Machine-learning estimates, not calculations

* Pn-3m Cu2O(111) on R-3m RbDyO2(0001): surrogate r2SCAN+rVV10 W_sep 0.55 J/m²
* Cmcm LaRh(010)/Pnma Sb2S3(100) stack: surrogate r2SCAN+rVV10 (remark: this method failed a lab check: work of separation) W_sep 1.88 J/m²
* Pbcn W2C(010)/P63/mmc Be(0001) stack: surrogate r2SCAN+rVV10 W_sep 4.52 J/m²
* Fm-3m Co2MnGe(111) on P63/mmc Zr3Al3C5(0001): surrogate r2SCAN+rVV10 W_sep 3.82 J/m²
* R-3m RbLaSe2(0001) on R-3 MnTiO3(0001): surrogate r2SCAN+rVV10 W_sep 0.53 J/m²
* P-3m1 Co2AlSi2(0001)/F-43m BAs(110) stack: surrogate r2SCAN+rVV10 (remark: this method failed a lab check: work of separation) W_sep 1.64 J/m²
* Pnnm CaBr2(010)/R-3m RbNdO2(10-14) stack: surrogate r2SCAN+rVV10 W_sep 0.36 J/m²
* Fm-3m Al(111) on R-3m LiPb(10-11): surrogate r2SCAN+rVV10 W_sep 1.08 J/m²
* I4/mcm Ba3SiO5(112) on Fd-3m MgSc2S4(110): surrogate r2SCAN+rVV10 W_sep 1.14 J/m²
* I4/mmm Gd2BiO2(103)/Pnma CuSbS2(001) stack: surrogate r2SCAN+rVV10 (remark: this method failed a lab check: work of separation) W_sep 1.08 J/m²
* Fm-3m CaTe(100) on Pnnm RuAs2(101): surrogate r2SCAN+rVV10 W_sep 0.83 J/m²
* Cmcm ZrSi2(021)/P4mm BaTiO3(110) stack: surrogate r2SCAN+rVV10 (remark: this method failed a lab check: work of separation) W_sep 1.31 J/m²
* P63/mmc Zn(0001)/Fm-3m Co2MnGe(110) stack: surrogate r2SCAN+rVV10 W_sep 2.55 J/m²
* P4/mmm CoPt(001) on P42/mnm MgH2(110): surrogate r2SCAN+rVV10 (remark: this method failed a lab check: work of separation) W_sep 2.79 J/m²
* I41/amd Mo2N(100)/Pnnm PtGe2(010) stack: surrogate r2SCAN+rVV10 W_sep 2.59 J/m²
* P63/mmc Mg(0001)/Pm-3m NbIr3(110) stack: surrogate r2SCAN+rVV10 W_sep 3.99 J/m²
* Pm-3m FeCo(110)/Pm-3m MgAg(110) stack: surrogate r2SCAN+rVV10 W_sep 3.1 J/m²
* Fm-3m Ag(100)/I-42d CuBS2(110) stack: surrogate r2SCAN+rVV10 (remark: this method failed a lab check: work of separation) W_sep 0.76 J/m²
* Ag(111)/Si-terminated RuSi(111) interface: surrogate r2SCAN+rVV10 (remark: this method has passed no lab check, and failed one on pairs that react) W_sep 2.3 J/m²
* I222 Ag2BaSnSe4(001)/Pnma Cd2GeAs4(001) stack: surrogate r2SCAN+rVV10 W_sep 0.55 J/m²
* Fm-3m Cu(110) on Fm-3m Yb(111): surrogate r2SCAN+rVV10 W_sep 2.72 J/m²
* Y(0001)/ZrC(001) interface: surrogate r2SCAN+rVV10 (remark: this method has passed no lab check, and failed one on pairs that react) W_sep 2.59 J/m²
* Pm-3m YPt3(100)/Cmc21 BaZnF4(010) stack: surrogate r2SCAN+rVV10 (remark: this method failed a lab check: work of separation) W_sep 0.74 J/m²
* Fm-3m NbC(100)/Pm-3m NiAl(110) stack: surrogate r2SCAN+rVV10 W_sep 2.03 J/m²
* Fm-3m Co2FeAl(110)/Pm-3m ScAl3(111) stack: surrogate r2SCAN+rVV10 W_sep 3.47 J/m²
* P213 CoSi(100)/P6/mmm VB2(10-12) stack: surrogate r2SCAN+rVV10 W_sep 4.05 J/m²
* I4/mcm Ta2Ni(110)/Pnma BaBr2(001) stack: surrogate r2SCAN+rVV10 (remark: this method failed a lab check: work of separation) W_sep 1.24 J/m²
* Pm-3m MgAg(100) on Fm-3m Au(110): surrogate r2SCAN+rVV10 W_sep 2.94 J/m²
* Pt(111) on YF3(001) (β-YF3 structure): surrogate r2SCAN+rVV10 (remark: this method failed a lab check: a work of adhesion's change between two substrates) W_sep 0.64 J/m²
* Y(0001)/BaO-terminated BaTiO3(001) interface: surrogate r2SCAN+rVV10 (remark: this method failed a lab check: a work of adhesion's change between two substrates) W_sep 1.05 J/m²
* P-3m1 CaCd2As2(0001)/P-3m1 AgScSe2(10-10) stack: surrogate r2SCAN+rVV10 W_sep 0.53 J/m²
* Pnma Cr3C(011)/Fm-3m ZrB12(100) stack: surrogate r2SCAN+rVV10 W_sep 4.77 J/m²